Rough figures, taken from calculations and perturbed at random.

With exchange and correlation described by approximate r2SCAN+rVV10 with HSE06 band edges, the hole barrier from the film into the substrate for Pm-3m ScF3(110) on P63/mmc AgAlO2(10-10) is -3.93 eV.
The approximate HSE functional places the band offset shift (In0.5Ga0.5P − GaAs) for H as an interstitial at the interface of In0.5Ga0.5P on GaAs(001) (1.56×10¹⁴ per cm²) at 0.02 eV.
The entry for single-layer Bi2Te3/HfN(100) records the approximate r2SCAN+rVV10 unrelaxed separation energy per unit area as about 0.80 J/m2.
Density functional theory with approximate HSE puts the E_bind (positive if bound) for neutral defects for H at an interstitial site adjacent to a C vacancy in 3C-SiC at about 2.65 eV.
For a system consisting of H at an interstitial site adjacent to a Sr-for-Hf substitution in monoclinic ordered Hf0.5Zr0.5O2 (Pc, monoclinic, modeled as an ordered alloy) (remark: the host may rearrange around Sr_Hf–H_i(+2); the host may rearrange around Sr_Hf–H_i(+1)), the approximate PBE0 (2+/+) defect level above the top of the valence band is 1.0 eV.
